# Learned estimates of DFT results for known or invented materials (not first-principles results)

crystal	space group	system	functional	remark	result
Lu2MgCrO6	P-3m1	-	ML-r²SCAN+U	-	hole mass 3.8 m_e
NaAlGeTeS$_{2}$(0001) surface	P3m1	-	ML-r²SCAN+rVV10	-	surface energy 0.36 J/m2
C$_{16}$H$_{38}$N$_{4}$O$_{4}$	P-1	-	ML-r²SCAN+rVV10	-	electron effective mass 3.3 m_e
Na3Lu3Zr2O6N2	R-3m	-	ML-r²SCAN+rVV10	-	bulk modulus 116 GPa
Ti$_{2}$CoBe	Fm-3m	-	ML-DFT-r2SCAN	-	shear modulus 64 GPa
Ta$_{5}$Ti$_{25}$Mn$_{8}$Ru$_{12}$	P4/mmm	-	ML-DFT-r2SCAN	-	shear modulus 93 GPa
Sr$_{12}$OsSe$_{6}$S$_{6}$O$_{2}$	P222	at T = 300 K	ML-r²SCAN+rVV10	-	isotopically pure lattice thermal conductivity 1.92 W/(m K)
Mg$_{9}$Ag$_{6}$Sb$_{8}$	F-43m	v$_{\mathrm{Sb}}$ defect	ML-DFT-HSE06	further charges may be stable	transition level above valence band (0/-1) 0.34 eV
Ag$_{3}$Ti$_{3}$S$_{8}$	R-3m	-	ML-DFT-r2SCAN	-	formation energy -0.97 eV/atom
Y$_{4}$SiB$_{2}$C$_{2}$O$_{15}$	C2/c	-	ML-DFT-HSE06	-	electronic permittivity 3.24
Sc$_{5}$Fe$_{19}$P$_{12}$	C2/m	-	ML-DFT-r2SCAN	-	predicted band gap 0.00 eV
AgNbO$_{3}$/LaScO$_{3}$ heterostructure on BaHf$_{0.75}$Ti$_{0.25}$O$_{3}$(001)	-	-	an ML model of a dielectric-dependent hybrid with spin–orbit coupling	this method failed a lab check	hole barrier from the first layer into the second 0.82 eV